Learned estimates of DFT results for real and hypothetical materials (not simulated directly).

R-3m Pt2Te3(0001) on Pm-3m ZrRu(100) / ML-r2SCAN+rVV10 / minimum distance across the interface d$_{min}$ 2.68 Å
rhombohedral SrCN$_2$(11$\bar{2}$0)/rhombohedral LaSb$_5$O$_{12}$(10$\bar{1}$4) junction / ML-r2SCAN+rVV10 / minimum distance across the interface d$_{min}$ 2.10 Å
orthorhombic BaPd(010)/hexagonal GaN(10$\bar{1}$0) junction / ML-r2SCAN+rVV10 / minimum distance across the interface d$_{min}$ 2.51 Å
tetragonal SrHCl(001)/rhombohedral MgCN$_2$(01$\bar{1}$2) junction / ML-r2SCAN+rVV10 / minimum distance across the interface d$_{min}$ 2.80 Å
Fm-3m BaF2(110) on P63/mmc InGaO3(0001) / ML-r2SCAN+rVV10 / minimum distance across the interface d$_{min}$ 1.95 Å
P2/c ScNbO4(010) on P21/c Ba2TiO4(10-1) / ML-r2SCAN+rVV10 / minimum distance across the interface d$_{min}$ 1.98 Å
orthorhombic Cu$_2$SnTe$_3$(010)/monoclinic As$_2$Te$_3$(100) junction / ML-r2SCAN+rVV10 / minimum distance across the interface d$_{min}$ 2.64 Å
hexagonal TaS$_2$(0001)/tetragonal SrO$_2$(001) junction / ML-r2SCAN+rVV10 / minimum distance across the interface d$_{min}$ 2.98 Å